Within ML-HSE06 hybrid DFT, Ca₂HfGe₃MoN₆ (P6₃mc, No. 186) is found to have a predicted Eg of 0.39 eV.
Within ML-HSE06+SOC, the GaN–In₀.₃₁₂₅Al₀.₆₂₅Ga₀.₀₆₂₅N heterointerface, strained to GaN (0001) (remark: this method failed a lab check) is found to have an electron barrier from GaN into In₀.₃₁₂₅Al₀.₆₂₅Ga₀.₀₆₂₅N of -0.25 eV.
Within ML-r2SCAN+rVV10 with HSE06 band edges, a P-AuBr(001)/tetragonal CuGaO₂(101) stack is found to have a hole barrier from AuBr into CuGaO₂ of -0.24 eV.
Within ML-r2SCAN+rVV10, the (001) FeP₃ surface (P1̄, No. 2) is found to have an ionization potential (IP) of 5.33 eV.